Rough figures, taken from calculations and perturbed at random.

Note on Cl on Te's site next to Na on Cd's site in zinc-blende CdTe (F-43m): complex binding energy (energy cost of separating the pair) for neutral pair from neutral constituents with approximate HSE06 is about 2.00 eV.
Evaluating the migration barrier in all three dimensions for diffusion of interstitial Zn in cuprous oxide (Pn3̄m, no. 224, cuprite, net charge 0) with approximate HSE06 gives about 0.60 eV.
Checked the approximate r2SCAN migration barrier in all three dimensions for diffusion of interstitial F in magnesium oxide (Fm3̄m, no. 225, rock-salt, singly positive) (remark: At the highest saddle the closed shell isn't the lowest electronic state) and got about 2.40 eV.
Next is an Al substitutional on Mg adjacent to a B substitutional on Mg in periclase (magnesium oxide) (remark: Al_Mg–B_Mg(-1) has rearranged away from the named sites; Al_Mg–B_Mg can rearrange into a lower defect), where approximate HSE06 puts the (+/-) CTL above the VBM at 5.92 eV.
Approximate r2SCAN puts the (4+/0) CTL above the VBM for a Be substitutional on Al adjacent to a C substitutional on N in wurtzite aluminum nitride (remark: Be_Al–C_N(+4) may not be converged) at 0.20 eV.
Within the approximate r2SCAN with HSE06 band edges approximation, the p-type Schottky barrier height for PtSi on SiGe(110) takes the value about -0.1 eV.
[approximate r2SCAN+rVV10] The work of separation for R-3m NaHoS2(10-14) on I-42d ZnSiAs2(110) is about 0.84 J/m^2.
According to approximate HSE06, the complex binding energy (energy cost of separating the pair) for Fermi level at the valence band maximum for a S substitutional on P adjacent to a S substitutional on P in zinc-blende indium phosphide (F4̄3m, no. 216) equals about -0.2 eV.
The approximate HSE06 impurity segregation energy (interface minus bulk AlN) for Zn substituting for Al or Ga at the AlN/GaN(0001) interface (sheet concentration of 2.85×10¹⁴ atoms/cm²) is about -0.2 eV.
The short answer is that the approximate HSE06+SOC valence band discontinuity ΔE_v (positive if higher in the first layer) for the Al₀.₆₂₅Ga₀.₃₇₅As₀.₁₂₅Sb₀.₈₇₅–In₀.₆₂₅Al₀.₃₇₅As₀.₆₈₇₅Sb₀.₃₁₂₅ heterointerface, pseudomorphic on GaSb(001) is about 0.24 eV.
Evaluating the ΔSBH for electrons for the P-doped a-Ti₀.₃₃(Si,Ge)0.67/Si₀.₅Ge₀.₅ contact (sample 2, dopant on Ge site 4 in plane 4, with 1 Ge and 3 Si neighbors) with approximate r2SCAN (VASP, relaxed) gives about -0.9 eV.
If approximate r2SCAN is used for a Na substitutional on Zn adjacent to a Na substitutional on Zn in wurtzite zinc oxide, the resulting (-/2-) CTL above the VBM is about 0.19 eV.
For V_{Zr}-mediated Sn_{Zr} diffusion in zirconia (P2₁/c, no. 14, monoclinic, net charge -4), the approximate HSE06 highest saddle-point energy for solute jumps is 2.34 eV.
Within the approximate r2SCAN with HSE06 band edges approximation, the p-type Schottky barrier height for the Tm/CdS(0001) interface (remark: this method failed a lab check: a barrier's change between two contacts on one III–V crystal; this method failed a lab check: a barrier's change between two nitrides or other such compounds on Si or Ge; 4f levels left out) takes the value about 2.19 eV.
For diffusion of interstitial Au in carbon (Fd3̄m, no. 227, diamond-cubic, singly negative), the approximate HSE06 migration barrier in all three dimensions is 7.81 eV.
In the approximate HSE06 description of a Cl substitutional on O adjacent to a Ge substitutional on Zr in baddeleyite (zirconia), the complex binding energy (energy cost of separating the pair) for Fermi level in the middle of the gap is 1.28 eV.
The approximate HSE06 number for the complex binding energy (energy cost of separating the pair) for (Sc_{Zr}–Si_{Zr})²⁺ from Sc_{Zr}⁺ + Si_{Zr}⁺ of a Sc substitutional on Zr adjacent to a Si substitutional on Zr in monoclinic zirconia (remark: the host may rearrange around Sc_Zr–Si_Zr(+2); the host may rearrange around Sc_Zr(+1)) is 0.1 eV.
